# Approximate values from a learned model (not simulated directly)

Crystal & Method & Remark & n-type Schottky barrier height [eV] \\
\hline
Pt2Ge/ZnO (10-10) contact & ML-r2SCAN with HSE06 band edges & this method failed a lab check & 0.1 \\
Mo8P5/CdSe (000-1) contact & ML-r2SCAN with HSE06 band edges & this method failed a lab check & 0.2 \\
NbIr on ZnTe(001) & ML-r2SCAN with HSE06 band edges & this method failed a lab check & 1.4 \\
ZrNi2Ga/BP (001) contact & ML-r2SCAN with HSE06 band edges & this method failed a lab check & 1.1 \\
V3Rh/Si (110) contact & ML-r2SCAN with HSE06 band edges & this method failed a lab check & 0.6 \\
Ta5Si3 on InAlAs2(001) & ML-r2SCAN with HSE06 band edges & this method failed a lab check & 0.6 \\
NbC/Ge (110) contact & ML-r2SCAN with HSE06 band edges & this method failed a lab check & 0.5 \\
Ni2B/Ge (110) contact & ML-r2SCAN with HSE06 band edges & this method failed a lab check & 0.5 \\
WB2/Si (110) contact, with P segregation & ML-r2SCAN with HSE06 band edges & this method failed a lab check & 0.3 \\
Nb6C5 on AlGaAs2(110) & ML-r2SCAN with HSE06 band edges & this method failed a lab check & 0.7 \\
CoGa on β-Ga2O3(100) & ML-r2SCAN with HSE06 band edges & this method failed a lab check & 0.4 \\
VPd2/AlGaN2 (0001) contact & ML-r2SCAN with HSE06 band edges & this method failed a lab check & 1.8 \\